Estimated by a model fitted to DFT

Calculations on Na(110) deposited on Cu<sub>2</sub>O(111) (cuprite type) with estimated r2SCAN+rVV10 (remark: this method failed a lab check: a work of adhesion's change between two substrates) yield a work of separation (WoS) of 1.25 J m⁻².